Estimates from a network trained on simulations for known or invented materials (not first-principles results)

[ML-r2SCAN] ClCrCsO3 in Cmm2: vibrational free energy at 1000 K = -353 meV/atom
[ML-r²SCAN+U] NbNi2O7P in Cm: vibrational free energy at 1000 K = -181 meV/atom